Estimated by a model fitted to DFT

ML-HSE06 predicts that a Ge-on-O antisite defect neighboring K at an interstitial site in tetragonal GeO2 has an association energy for Fermi level in the middle of the gap (> 0 is attractive) of 0 eV.